{"formula": "tetragonal Ag₂MgSnTe₄", "sg": "I-42m", "case": "(001) face", "xc": "an ML model of the study of adsorption in HSE06+D4 (starting from r2SCAN+rVV10's structures)", "E_ads(O) from HSE06+D4 [eV]": 1.60}
{"formula": "orthorhombic Ca₂Pd", "sg": "Pmmn", "case": "(010) face", "xc": "ML-r2SCAN meta-GGA", "oxygen adsorption energy calculated with the r²SCAN functional [eV]": -2.54}
{"formula": "tetragonal AuMnIrZn₂", "sg": "I-4m2", "case": "(001) face", "xc": "ML-RPBE", "O adsorption energy (RPBE) [eV]": 0.91}
{"formula": "hexagonal HfZr₅", "sg": "P6/mmm", "case": "(10-11) face", "xc": "an ML model of the study of adsorption in HSE06 (starting from r2SCAN's structures)", "ΔE_H* (HSE06) [eV]": -1.25}